Estimates from a network trained on simulations.

Calculations on EuAg6Al2 [P4/mmm] with ML-DFT-r2SCAN yield an interband part of Im ε(ω) at a photon energy of 0.5 eV of 110.
Calculations on AgBi10Sb5Te3 [C2/m] with ML-r2SCAN+rVV10 yield an interband part of Im ε(ω) at a photon energy of 0.5 eV of 102.
Calculations on NbFe3Ga2C2 [P3m1] with ML-DFT-r2SCAN yield an interband part of Im ε(ω) at a photon energy of 0.5 eV of 41.5.
With ML-DFT-r2SCAN, we obtain for ScAuZn [P-62m] an interband part of Im ε(ω) at a photon energy of 0.5 eV of 71.
With ML-DFT-r2SCAN, we obtain for Sr2PtC [C2/m] an interband part of Im ε(ω) at a photon energy of 0.5 eV of 23.1.
With ML-DFT-r2SCAN, we obtain for LaAl6Ga [P4/mmm] an interband part of Im ε(ω) at a photon energy of 0.5 eV of 104.
Calculations on La3AgAu3 [Imm2] with ML-DFT-r2SCAN yield an interband part of Im ε(ω) at a photon energy of 0.5 eV of 79.
Calculations on Mg2Pt2AsP [Pmc21] with ML-DFT-r2SCAN yield an interband part of Im ε(ω) at a photon energy of 0.5 eV of 13.1.
Calculations on Sr7Y7TmMg7Te42 [I4/mmm] with ML-DFT-r2SCAN yield an interband part of Im ε(ω) at a photon energy of 0.5 eV of 13.2.
With ML-DFT-r2SCAN, we obtain for MgPt4Ga2Al [R-3m] an interband part of Im ε(ω) at a photon energy of 0.5 eV of 64.
With ML-DFT-r2SCAN, we obtain for ThRh6 [Pm-3m] an interband part of Im ε(ω) at a photon energy of 0.5 eV of 107.
With ML-DFT-r2SCAN, we obtain for AgZn7La4 [P-3m1] an interband part of Im ε(ω) at a photon energy of 0.5 eV of 98.